A machine-learned model estimated all of the following values to approximate the stated functional; they are not calculations or measurements. Some random noise has been added.

Here the film-substrate work of separation (including relaxation, with the impurity remaining on the surface where it is more stable) for a layer of Cd(0001) on a substrate of YTaO4(-111) (M′-fergusonite structure) with 1.3e15 Cl atoms per square centimetre sandwiched between them (remark: not checked against measurements) is given by ML-estimated r2SCAN as 0.1 J/m2.
Using ML-estimated r2SCAN, we find that the relaxed work of separation (cost per unit area of detaching the film, with the impurity on the more favourable face) for MoSi-ended A15-type Mo3Si(001) covered first with B impurities at 7.4e14 cm⁻² and then with Cu(111) (remark: not checked against measurements) is 3.19 J/m².
According to ML-estimated r2SCAN+rVV10, the relaxed adhesion energy (work per area to split the interface, minimized over which surface keeps the impurity) for TiAl(101) deposited over 2.7e14 atoms/cm² of H on rock salt-type LiCl(110) (remark: this method failed a lab check: a work of adhesion's change between two substrates) equals 0.8 J/m².
Within the ML-estimated r2SCAN approximation, the relaxed work of adhesion for a film of Ru(0001) on Zr-ended orthorhombic perovskite-type CaZrO3(010) with C at an areal density of 11.4 nm^-2 at the interface (remark: not checked against measurements) takes the value 1.21 J/m².
Within ML-estimated r2SCAN+rVV10, the interfacial work of separation (both surfaces relaxed, impurity retained by the one that binds it more strongly) for the W(110)/rock salt-type ZrN(001) interface after the addition of 4.8 atoms/nm² of Mn (remark: this method has passed no lab check, and failed one on pairs that react) comes to 3.66 J/m2.
Applied to the Ag(001)/TiN(110) (rock salt structure) junction incorporating S at 13.2 atoms per nm² (remark: this method has passed no lab check, and failed one on pairs that react), ML-estimated r2SCAN+rVV10 gives the relaxed work of separation (cost per unit area of detaching the film, with the impurity on the more favourable face) as 0.93 J/m².
Density functional theory with ML-estimated r2SCAN puts the relaxed work of adhesion for the Sr(111)/CuAl2-type W2B(101) interface with O at a coverage of 1.12 ML (remark: not checked against measurements) at about 1.33 J/m².
If you need the film-substrate work of separation (including relaxation, with the impurity remaining on the surface where it is more stable) for the Mo(110)/CaF2(111) (fluorite structure) interface after the addition of 5.2e14 C atoms per square centimetre (remark: not checked against measurements), ML-estimated r2SCAN gives 0.2 J/m2.
The ML-estimated r2SCAN prediction for the work of separation of an interface holding F at 1/2 monolayer coverage between Rh(111) and Hf-ended orthorhombic perovskite-type SrHfO3(101) (remark: not checked against measurements) is 1.3 J/m².
The table lists the ML-estimated r2SCAN relaxed adhesion energy (work per area to split the interface, minimized over which surface keeps the impurity) for the Ru(0001)/B-ended aluminium diboride-type ZrB2(0001) boundary decorated with C at a coverage of 0.46 ML (remark: not checked against measurements) as 3.09 J/m2.
